A fitted model's guesses (not first-principles results).

| crystal | symmetry | system | method | remark | result |
|---|---|---|---|---|---|
| CaCuGa | Pnma | - | ML-PBEsol | - | K0 64 GPa |
| Al4CaBa3O10 | No. 46 | F atom occupying an O lattice site | ML-r2SCAN with HSE06 band edges | further charges may be stable | transition level ε(0/+1) measured from the VBM 4.76 eV |